Estimates, from a fitted model

Columns: ML-estimated total thermal conductivity [W/(m K)]; ML-estimated bulk modulus B [GPa]
Ta₂CoS₅ | 3.94 65
AlCdGeP₂Sb | 3.46 72
CeP₂Pt₂ (I4/mmm, no. 139) | 8.6 131
NaGaF4 | 3.68 51
AlCs₁₀Ga₆LiSe₁₆ | 0.55 19.1
Lu₀.₇Y₀.₃TlS₂ | 1.15 50
LaGdMo₂O₉ | 2.13 93
GaNb | 24.1 166